Surrogate-model predictions

We ran ML-r2SCAN on diffusing B interstitials with charge 0 in quartz-type GeO2 and found that its energy barrier for diffusion (excluding formation) is 1.97 eV.